Estimated by a model fitted to DFT

silicon, Cu interstitial immediately neighbouring Se occupying one Si site
functional: surrogate HSE06
binding energy for E_F pinned at mid-gap: 0.31 eV